{"compound": "silver aluminum selenide (101) on top of cadmium diarsenide (110)", "method": "ML-r²SCAN+rVV10 with HSE06 band edges", "valence offset (film less substrate) [eV]": -0.79}
{"compound": "rubidium chloride (100) on top of CsHgF3(100)", "method": "ML-r²SCAN+rVV10 with HSE06 band edges", "valence offset (film less substrate) [eV]": -0.74}
{"compound": "calcium hydride (011) on top of indium phosphide (100), lattice match 2", "method": "ML-r²SCAN+rVV10 with HSE06 band edges", "valence offset (film less substrate) [eV]": -1.62}
{"compound": "Pm-3m KMgH3(110) on I4/mmm Ba2ZrO4(001), fit 2", "method": "ML-r²SCAN+rVV10 with HSE06 band edges", "valence offset (film less substrate) [eV]": -0.43}
{"compound": "magnesium chloride (0001) on top of rubidium tetrafluoroaluminate (001)", "method": "ML-r²SCAN+rVV10 with HSE06 band edges", "valence offset (film less substrate) [eV]": -1.60}
{"compound": "Fm-3m Cs2PbCl6(111) on C2221 Lu3TaO7(110)", "method": "ML-r²SCAN+rVV10 with HSE06 band edges", "valence offset (film less substrate) [eV]": -1.04}
{"compound": "CdZnTe2(100) [zincblende (110)] on top of silicon(110), lattice match 3", "method": "ML-r²SCAN+rVV10 with HSE06 band edges", "valence offset (film less substrate) [eV]": -0.49}
{"compound": "R-3c Al6Ge5(10-11) on Fd-3m Ge(100)", "method": "ML-r²SCAN+rVV10 with HSE06 band edges", "valence offset (film less substrate) [eV]": -0.29}
{"compound": "InGaSb2(100) [zincblende (110)] on top of tin dioxide (100)", "method": "ML-r²SCAN+rVV10 with HSE06 band edges", "valence offset (film less substrate) [eV]": 3.37}
{"compound": "Bi2In4S9(100) on top of trigonal germanium dioxide (10-11)", "method": "ML-r²SCAN+rVV10 with HSE06 band edges", "valence offset (film less substrate) [eV]": 2.36}
{"compound": "cadmium diphosphide (100) on top of strontium titanate (100)", "method": "ML-r²SCAN+rVV10 with HSE06 band edges", "valence offset (film less substrate) [eV]": 2.18}
{"compound": "tin monosulfide (100) on top of silica(101) [P4_12_12]", "method": "ML-r²SCAN+rVV10 with HSE06 band edges", "valence offset (film less substrate) [eV]": 3.96}
{"compound": "lead telluride (100) on top of indium arsenide (110)", "method": "ML-r²SCAN+rVV10 with HSE06 band edges", "valence offset (film less substrate) [eV]": -0.01}
{"compound": "silicon(111) on top of scandium oxide (100)", "method": "ML-r²SCAN+rVV10 with HSE06 band edges", "valence offset (film less substrate) [eV]": 3.47}
{"compound": "indium sulfide (001) on top of iron diphosphide (101)", "method": "ML-r²SCAN+rVV10 with HSE06 band edges", "valence offset (film less substrate) [eV]": -0.97}
{"compound": "potassium zinc fluoride (110) on top of copper(I) sulfide (102)", "method": "ML-r²SCAN+rVV10 with HSE06 band edges", "valence offset (film less substrate) [eV]": -3.64}
{"compound": "krypton difluoride (101) on top of trigonal germanium dioxide (10-11)", "method": "ML-r²SCAN+rVV10 with HSE06 band edges", "valence offset (film less substrate) [eV]": 0.23}
{"compound": "RbErS2(0001) on top of CaMg2As2(0001)", "method": "ML-r²SCAN+rVV10 with HSE06 band edges", "remark": "4f levels left out", "valence offset (film less substrate) [eV]": 1.08}
{"compound": "magnesium molybdate (110) on top of ScAlN2(100) [wurtzite (11-20)]", "method": "ML-r²SCAN+rVV10 with HSE06 band edges", "valence offset (film less substrate) [eV]": -2.62}
{"compound": "magnesium metavanadate (001) on top of SnSb2Te4(0001)", "method": "ML-r²SCAN+rVV10 with HSE06 band edges", "valence offset (film less substrate) [eV]": -3.10}
{"compound": "Ba2NF(10-14) on top of trigonal silica(10-10)", "method": "ML-r²SCAN+rVV10 with HSE06 band edges", "valence offset (film less substrate) [eV]": 4.22}
{"compound": "trigonal silica(01-11) on top of barium oxide (100)", "method": "ML-r²SCAN+rVV10 with HSE06 band edges", "valence offset (film less substrate) [eV]": -3.04}
{"compound": "Ge4As2Te7(0001) on top of rhombohedral alumina(01-12)", "method": "ML-r²SCAN+rVV10 with HSE06 band edges", "valence offset (film less substrate) [eV]": 3.38}
{"compound": "trigonal silicon nitride (10-10) on top of Ge2ON2(110)", "method": "ML-r²SCAN+rVV10 with HSE06 band edges", "valence offset (film less substrate) [eV]": 1.17}